A fitted model's guesses for materials that may not exist.

* Pt<sub>5</sub>AlSi (space group P-62c, hexagonal): ML-DFT-r2SCAN C<sub>abs</sub>/V of a small sphere in water (700–1350 nm) 3.82 μm²/μm³
* YMg<sub>6</sub>Hf (space group Amm2, orthorhombic): ML-DFT-r2SCAN C<sub>abs</sub>/V of a small sphere in water (700–1350 nm) 4.56 μm²/μm³
* Sr<sub>2</sub>MnReO<sub>6</sub> (space group C2/m, monoclinic): ML-r²SCAN+U C<sub>abs</sub>/V of a small sphere in water (700–1350 nm) 2.54 μm²/μm³
* YLaAg4 (space group F-43m): ML-DFT-r2SCAN C<sub>abs</sub>/V of a small sphere in water (700–1350 nm) 4.97 μm²/μm³
* ErScNi (space group P-62m, hexagonal): ML-DFT-r2SCAN C<sub>abs</sub>/V of a small sphere in water (700–1350 nm) 6.39 μm²/μm³
* LaYNiGa (space group Amm2, orthorhombic): ML-DFT-r2SCAN C<sub>abs</sub>/V of a small sphere in water (700–1350 nm) 5.75 μm²/μm³
* Sr<sub>3</sub>TiAl<sub>2</sub>Co<sub>2</sub>Si<sub>3</sub> (space group Cm, monoclinic): ML-DFT-r2SCAN C<sub>abs</sub>/V of a small sphere in water (700–1350 nm) 6.27 μm²/μm³
* MgZn<sub>11</sub>Al (space group C2/m, monoclinic): ML-DFT-r2SCAN C<sub>abs</sub>/V of a small sphere in water (700–1350 nm) 1.55 μm²/μm³
* FeGe3Ir2Pt2 (space group P3m1): ML-DFT-r2SCAN C<sub>abs</sub>/V of a small sphere in water (700–1350 nm) 4.75 μm²/μm³
* Sr<sub>2</sub>Pt<sub>3</sub>Zn<sub>4</sub>Al (space group P-4m2, tetragonal): ML-DFT-r2SCAN C<sub>abs</sub>/V of a small sphere in water (700–1350 nm) 4.78 μm²/μm³
* Ta<sub>5</sub>Ir<sub>5</sub>Ni<sub>2</sub> (space group C2/m, monoclinic): ML-DFT-r2SCAN C<sub>abs</sub>/V of a small sphere in water (700–1350 nm) 3.79 μm²/μm³
* MgZr<sub>2</sub>Pt<sub>5</sub>Ga<sub>2</sub> (space group P4/mbm, tetragonal): ML-DFT-r2SCAN C<sub>abs</sub>/V of a small sphere in water (700–1350 nm) 5.08 μm²/μm³